Properties predicted by machine learning for materials that may not exist.

crystal & symmetry & method & daylight through a 10 nm film [%] \\
\hline
cubic RhGaSn & F-43m, No. 216 & ML-DFT-r2SCAN & 36.9 \\
tetragonal NdMnGeH & P4/nmm, No. 129 & ML-DFT-r2SCAN & 25.5 \\
Ba2Ga4ZnGe3 & P-4m2 & ML-DFT-r2SCAN & 19.1 \\
TiVGa2 & Cmcm & ML-DFT-r2SCAN & 23.1 \\
TlRh5Se8 & F-43m & ML-DFT-r2SCAN & 27.5 \\
tetragonal Ti5Rh4Ir & P4/mmm, No. 123 & ML-DFT-r2SCAN & 21.7 \\
tetragonal MoNiPt6 & I4/mmm, No. 139 & ML-DFT-r2SCAN & 11.3 \\
hexagonal Ta3Pd2S6 & P6_3/mmc, No. 194 & ML-DFT-r2SCAN & 42.2 \\
tetragonal TiTaSn2As2 & P4mm, No. 99 & ML-DFT-r2SCAN & 18.1 \\
hexagonal ErRh3Si2 & P6_3/mmc, No. 194 & ML-DFT-r2SCAN & 28.6 \\
Sr3NiAl8 & R3m & ML-DFT-r2SCAN & 21.8 \\
trigonal Sr2Pt2In & P3m1, No. 156 & ML-DFT-r2SCAN & 44.8 \\
tetragonal Pt5Mg & P4/mmm, No. 123 & ML-DFT-r2SCAN & 20.4 \\
tetragonal Y3Co2Ag & P4/mmm, No. 123 & ML-DFT-r2SCAN & 29.7 \\
tetragonal CaCu2Zn4 & I4/mmm, No. 139 & ML-DFT-r2SCAN & 28.5 \\
CrIrB & C2/m & ML-DFT-r2SCAN & 16.3 \\
orthorhombic Zr19Nb6Ag2IrPt & Cmc2_1, No. 36 & ML-DFT-r2SCAN & 20.2 \\
orthorhombic Cu5Zn6Al & Immm, No. 71 & ML-DFT-r2SCAN & 19.0 \\
cubic Hf3ZnAu2Al3 & I2_13, No. 199 & ML-DFT-r2SCAN & 22.0 \\
monoclinic Mg12In10MoPIr2 & C2/c, No. 15 & ML-DFT-r2SCAN & 17.5 \\
rhombohedral BaAg2ScIn4 & R-3m, No. 166 & ML-DFT-r2SCAN & 22.4 \\
tetragonal RhCu2Mg5 & I4/mmm, No. 139 & ML-DFT-r2SCAN & 28.0 \\
hexagonal Nb4Ru4Si7 & P-62m, No. 189 & ML-DFT-r2SCAN & 20.5 \\
monoclinic Tb3Zn4Si2 & C2/m, No. 12 & ML-DFT-r2SCAN & 30.9 \\